Estimated by a model fitted to DFT

estimated r²SCAN+rVV10 run on orthorhombic Pd3Te2 (110) on an antifluorite Ir2P (111) substrate finished: ideal work of separation = 2.6 J/m^2
estimated r²SCAN+rVV10 run on fluorite-type NiSi2 (110) on an orthorhombic CaTiO3 (010) substrate (remark: this method failed a lab check: work of separation) finished: ideal work of separation = 1 J/m^2
estimated r²SCAN+rVV10 run on tetragonal Ta2B (001) on a tetragonal W2B (001) substrate finished: ideal work of separation = 7.8 J/m^2
estimated r²SCAN+rVV10 run on tetragonal Mo2B (211) on a cubic C (110) substrate (remark: this method failed a lab check: work of separation) finished: ideal work of separation = 5.2 J/m^2
estimated r²SCAN+rVV10 run on Pnma Pt3Ge2(100) on R-3m RbSmO2(10-14) (remark: this method failed a lab check: work of separation) finished: ideal work of separation = 1.4 J/m^2
estimated r²SCAN+rVV10 run on hexagonal Ta2AlC (0001) on a tetragonal CdZnTe2 (100) [zincblende (110)] substrate (remark: this method failed a lab check: work of separation) finished: ideal work of separation = 2.3 J/m^2
estimated r²SCAN+rVV10 run on WC-type MoP (10-10) on a rhombohedral Sb (0001) substrate finished: ideal work of separation = 0.7 J/m^2
estimated r²SCAN+rVV10 run on tetragonal Cr5B3 (112) on a cubic TiRu (100) substrate finished: ideal work of separation = 4.7 J/m^2